Machine-learning estimates, not calculations

estimated hybrid DFT (HSE06) predicts that the V$_{\mathrm{Si}}$–Ag$_{\mathrm{Si}}$ pair in diamond cubic elemental silicon has a pair binding energy (n-type limit, E$_{F}$ = E$_{c}$, positive = bound) of 2.84 eV.

ML-hybrid DFT (HSE06) predicts that Cl on Si's site next to interstitial Li in 4H-SiC in P63mc has a pair binding energy (Cl$_{\mathrm{Si}}^{••}$ + Li$_{\mathrm{i}}^{•}$ ⇌ (Cl$_{\mathrm{Si}}$–Li$_{\mathrm{i}}$)$^{•••}$, positive = bound) of -0.34 eV.

estimated hybrid DFT (HSE06) gives the V$_{\mathrm{O}}$–N$_{\mathrm{O}}$ pair in monoclinic hafnium dioxide in P2$_{1}$/c a pair binding energy (neutral defects, positive = bound) of 2.88 eV.

ML-estimated hybrid DFT (HSE06) gives the Si$_{\mathrm{Al}}$–Nb$_{\mathrm{Al}}$ pair in wurtzite aluminium nitride in P6$_{3}$mc a pair binding energy (Nb$_{\mathrm{Al}}$′′ + Si$_{\mathrm{Al}}^{•}$ ⇌ (Nb$_{\mathrm{Al}}$–Si$_{\mathrm{Al}}$)′, positive = bound) of 1.37 eV.

ML-hybrid DFT (HSE06) predicts that the Ni$_{\mathrm{i}}$–Fe$_{\mathrm{i}}$ pair in hexagonal gallium(III) nitride has a pair binding energy (neutral defects, positive = bound) of 0.41 eV.

ML-hybrid DFT (HSE06) predicts that the Cr$_{\mathrm{i}}$–Be$_{\mathrm{i}}$ pair in wurtzite zinc(II) oxide has a pair binding energy (Be$_{\mathrm{i}}^{••}$ + Cr$_{\mathrm{i}}^{••}$ ⇌ (Be$_{\mathrm{i}}$–Cr$_{\mathrm{i}}$)$^{••••}$, positive = bound) of -1.4 eV.

estimated hybrid DFT (HSE06) gives the K$_{\mathrm{i}}$–Ge$_{\mathrm{Al}}$ pair in corundum (aluminium oxide) a pair binding energy (n-type limit, E$_{F}$ = E$_{c}$, positive = bound) of 1.52 eV.